Estimates, from a fitted model

# ML-estimated highest optical mode frequency [cm⁻¹]; ML-estimated thermal conductivity [W/(cm K)]; ML-estimated volume per atom V₀ [Å³]
Zn0.27Mn0.73Se = 220, 0.0334, 24.2
TlAs2I3O13 = 900, 0.0125, 15.65
CoH2O1.25Se0.75 = 2900, 0.0271, 11.68
Zr3AlO2 = 490, 0.081, 15.02
Sr2MgTeO6 (P21/c) = 780, 0.0342, 12.42
CuN2I = 1300, 0.0192, 21.9
F2 = 1100, 0.0233, 15.15
La2CuTe2S2O14 = 1200, 0.0186, 14.11